Calculated results with some random noise added

According to approximate HSE06, N at a site normally held by O paired with a single N atom replacing O at nearest-neighbour distance in monoclinic HfO2 has a +4/+3 level, VBM-referenced of 2 eV.